At the ML-r2SCAN level, KBF5 in C2/c, no. 15 shows a G-modulus of 5 GPa. At the ML-r2SCAN+rVV10 with HSE06 band edges level, loellingite FeAs2 (101) with a hexagonal InN (11-20) overlayer shows a valence band offset of InN with respect to FeAs2 of -0.9 eV. According to ML-r2SCAN+rVV10 with HSE06 band edges, Pd (111) in contact with BaO-terminated BaTiO3 (001) has a φBn of 2.4 eV. At the ML-r2SCAN+rVV10 level, a-Hf–Sr–Al–O (28.6 at.% Hf, 4.9 at.% Sr, 1.8 at.% Al and 64.7 at.% O) (remark: a learned potential made the glass) shows a per-atom formation energy of -3.7 eV/atom.